- triclinic C4 F6 O1 in No. 2: ML-r²SCAN+U shifted to the HSE06 gap direct-transition absorption onset at α = 1 × 10⁴ cm⁻¹ 5.83 eV
- triclinic Ge3 O24 P6 Sr2 Zn1 in No. 1: ML-r²SCAN shifted to the HSE06 gap with spin–orbit coupling Δn at 589 nm 0.0189
- film of MgAu(100) (Pm-3m) on InSe(0001) (P63/mmc), lattice match 2: ML-r²SCAN+rVV10 with HSE06 band edges (remark: this method failed a lab check) p-type SBH 1.01 eV
- Na3OCl(100) (Pm-3m)/Pb2OClF(001) (Cmme) stack: ML-r²SCAN+rVV10 with HSE06 band edges conduction-band offset (Na3OCl minus Pb2OClF) 0.93 eV
- SrYCuTe2Se in Cmcm: ML-r²SCAN+rVV10 and r²SCAN conduction-band polaron binding energy 24 meV
- triclinic Al3 C3 Ga3 N2 in No. 1, at 300 kelvin: ML-DFT (r2SCAN) heat-capacity-weighted anharmonic phonon linewidth as a percentage of frequency 0.38
- Gd3Si2O8Br in Ima2, at 300 K: ML-DFT (r2SCAN) thermal diffusivity α (lattice only) 0.73 mm²/s
- tetragonal hafnium manganese nickel arsenide (Hf4Mn3NiAs5) in No. 111: ML-DFT (r2SCAN) minimum reflectance of the dip 40.9 %